Estimates, from a fitted model

Assume the ML-estimated band gap of Ag2OTeSe2 is 1.03 eV.
NaY0.99Sc0.01Te2 (sodium yttrium scandium telluride) (ML-estimated band gap: 1.66 electron volts)
The ML-estimated band gap energy shown by AsBr1.5Cl1.5 is 3.10 eV.
Property summary for YbBi2S3.2O0.8: ML-estimated forbidden gap, 1.94 eV.
The ML-estimated fundamental gap of NaLaGe3Te8 is close to 1.01 electronvolts.
The ML-estimated energy gap of MnAsSe3 has a value of 1.7 eV.
Input parameters for Ba5P2O10: ML-estimated band gap = 5.42 electron-volts
KCaFeF6 (room temperature) — ML-estimated E_g: 4.42 electron-volts
props['CaO6 (calcium oxide)']['ML-estimated band-gap energy'] = '2.1 eV'
Here we consider Al0.5Fe0.5F3 (aluminum iron fluoride), which has an ML-estimated band gap of 4.59 electron-volts.
The room-temperature ML-estimated band gap of NaGaSi3Se8 comes to 3.17 eV.
Students should remember that Cu0.96Be0.04Bi2O4 (copper beryllium bismuth oxide) has an ML-estimated band gap of 2.03 eV.